Estimates for ideal, clean interfaces

{"formula": "interface between Ce(001) and RhSi(001)", "xc": "estimated r2SCAN+rVV10", "remark": "this method has passed no lab check, and failed one on pairs that react", "separation work [J/m²]": 3.06}